formula & symmetry & system & functional & IP [eV] \\
\hline
GdCu$_3$O$_3$ (10$\bar{1}$1) & R$\bar{3}$c, no. 167 & from the bulk band edges & ML-HSE & 5.13 \\